Estimated by a model fitted to DFT

| Formula | Functional | Remark | Work of separation (WoS) [J/m²] |
|---|---|---|---|
| Ca(111) [Fm-3m] deposited on Sr<sub>2</sub>NI(0001) [R-3m] | ML-predicted r²SCAN+rVV10 | this method failed a lab check: work of separation | 0.5 |
| ScTaO<sub>4</sub>(110) [P2/c] deposited on MgWO<sub>4</sub>(110) [P2/c] | ML-predicted r²SCAN+rVV10 | - | 1.6 |